Estimated by a model fitted to DFT

Q: What does ML-predicted r2SCAN+rVV10 give for a Rh(111) coating on SiC(110) (zinc blende type) (remark: this method failed its lab check)?
A: The work of interfacial separation per unit area is 4 J m-2.

Q: What does ML-predicted r2SCAN+rVV10 give for Rb2Te(111) on top of CaNb2O4(010)?
A: The interface separation energy is 1 J m-2.

Task: estimate the ML-predicted r2SCAN+rVV10 result for NdZn(110) on top of TiO2(112) [I4_1/amd] (remark: this method failed a lab check: work of separation).
Answer: interface separation energy 1.8 J m-2

Task: estimate the ML-predicted r2SCAN+rVV10 result for Hf2Si(101) on top of LiI(100) (remark: this method failed a lab check: work of separation).
Answer: interface separation energy 0.9 J m-2

Task: estimate the ML-predicted r2SCAN+rVV10 result for NbO(100) on top of Y2Si2O7(110) (remark: this method failed a lab check: work of separation).
Answer: interface separation energy 1.5 J m-2

Q: What does ML-predicted r2SCAN+rVV10 give for Im-3m Nb(111) on Pm-3m Ba3SnO(100)?
A: The interface separation energy is 2 J m-2.

Q: What does ML-predicted r2SCAN+rVV10 give for I-42d AgAlS2(110) on P-3m1 HfS2(0001)?
A: The interface separation energy is 0.2 J m-2.

Q: What does ML-predicted r2SCAN+rVV10 give for cubic NbN(100) on top of NbIr3(100)?
A: The interface separation energy is 3.9 J m-2.

Task: estimate the ML-predicted r2SCAN+rVV10 result for YB6(110) on top of CaZrO3(001) (remark: this method failed a lab check: work of separation).
Answer: interface separation energy 2 J m-2

Task: estimate the ML-predicted r2SCAN+rVV10 result for ScGe(001) on top of Lu(0001).
Answer: interface separation energy 2.5 J m-2

Task: estimate the ML-predicted r2SCAN+rVV10 result for rhombohedral InSe(0001) on top of Ba2ZnSb2(011).
Answer: interface separation energy 0.3 J m-2

Task: estimate the ML-predicted r2SCAN+rVV10 result for In4Se3(010) on top of MgAl2O4(100).
Answer: interface separation energy 1 J m-2

Q: What does ML-predicted r2SCAN+rVV10 give for Cmcm CaAg(001) on P63/mmc Nd(0001)?
A: The interface separation energy is 1.4 J m-2.

Task: estimate the ML-predicted r2SCAN+rVV10 result for ScB2(10-11) on top of Ti3O(0001).
Answer: interface separation energy 3.7 J m-2

Q: What does ML-predicted r2SCAN+rVV10 give for orthorhombic SrZrO3(001) on top of LiF(100)?
A: The interface separation energy is 0.5 J m-2.

Q: What does ML-predicted r2SCAN+rVV10 give for P42/mnm MgH2(101) on Fm-3m K2O(111)?
A: The interface separation energy is 0.3 J m-2.